Calculated results with some random noise added

| compound | symmetry | case | method | remark | result |
|---|---|---|---|---|---|
| alpha-quartz SiO2 | P3221 | C on O's site next to Hf on Si's site | approximate HSE06 | C_O–Hf_Si(+1) may not be converged; the host may rearrange around C_O–Hf_Si(+1) | binding energy ((C_O–Hf_Si)^1+ from C_O^1+ + Hf_Si^0, positive if bound) 1.21 eV |
| InP | - | O–O defect pair (O_P–O_P) | approximate HSE06 | - | binding energy (neutral pair from neutral constituents, positive if bound) 1.03 eV |
| HfZrO4 | Pc | Mg on Hf's site next to Mg on Hf's site, an ordered alloy | approximate HSE06 | the host may rearrange around Mg_Hf–Mg_Hf(-2) | binding energy ((Mg_Hf–Mg_Hf)^2- from Mg_Hf^1- + Mg_Hf^1-, positive if bound) 1.57 eV |
| A-La2O3 | - | Hf–F defect pair (Hf_La–F_O) | approximate HSE06 | - | binding energy (E_F = E_v + E_g/2, positive if bound) -0.17 eV |
| cubic C | Fd-3m, No. 227 | Si–Ge defect pair (Si_C–Ge_C) | approximate HSE06 | - | binding energy ((Ge_C–Si_C)^0 from Ge_C^0 + Si_C^0, positive if bound) -2.79 eV |
| 4H-SiC | P63mc | As on Si's site next to P on C's site | approximate HSE06 | As_Si–P_C(0) can rearrange into a lower defect | binding energy (n-type limit, E_F = E_c, positive if bound) 0.25 eV |
| tetragonal ZrSiO4 | I4_1/amd, No. 141 | vacancy–La defect pair (v_O–La_Zr) | approximate HSE06 | - | binding energy ((La_Zr–v_O)^1- from La_Zr^1- + v_O^0, positive if bound) 0.18 eV |
| theta-Al2O3 | C2/m, No. 12 | vacancy–Mg defect pair (v_O–Mg_Al) | approximate HSE06 | - | binding energy (E_F = E_v + E_g/2, positive if bound) 1.3 eV |
| monoclinic HfO2 | P21/c | Ca on Hf's site next to interstitial Cu | approximate HSE06 | the host may rearrange around Ca_Hf(0) | binding energy (Fermi level at the host's own trapped hole's level, positive if bound) -0.5 eV |
| ZnO | - | vacancy–Si defect pair (v_O–Si_Zn) | approximate HSE06 | - | binding energy (neutral pair from neutral constituents, positive if bound) -0.97 eV |
| diamond cubic Si | Fd-3m | Te on Si's site next to interstitial F | approximate HSE06 | - | binding energy (E_F = E_v + E_g/2, positive if bound) 1.24 eV |
| β-Si3N4 | - | P–B defect pair (P_Si–B_Si) | approximate HSE06 | - | binding energy ((B_Si–P_Si)^1+ from B_Si^0 + P_Si^1+, positive if bound) 0.25 eV |